| Formula | Space group | Theory | Predicted band gap [eV] |
|---|---|---|---|
| Mg6GeWN6 | No. 149 | ML-G0W0 with spin-orbit coupling | 0.77 |
| In3Ni3MoO12 | No. 79 | ML-HSE | 1.43 |
| Ba3GeO | No. 74 | ML-GW (G0W0 from HSE06) | 0.54 |
| SrCoI4 | No. 10 | ML-HSE | 2.99 |
| Sr2TeSe3 | Immm | ML-HSE | 0.08 |
| MgTe3O8 | No. 15 | ML-HSE | 3.68 |
| CsIn3S5 | P21/m | ML-HSE | 2.63 |
| ordered Ba0.875Ca0.125H2 | No. 87 | ML-HSE | 3.10 |
| K3Li3Si8Sn4O27 | No. 4 | ML-HSE | 5.54 |
| VSbO5 | P212121 | ML-HSE | 3.88 |
| CuNiP | No. 62 | ML-HSE | 0.00 |
| BaSrMnTe3 | No. 63 | ML-HSE | 2.14 |
| LiOsCl6 | C2/m | ML-HSE | 1.95 |
| MgBa3Ti4O12 | No. 33 | ML-HSE | 3.74 |
| Ba2W2Te5 | No. 14 | ML-HSE06+D3 | 0.33 |
| PtSO4 | No. 15 | ML-HSE | 3.63 |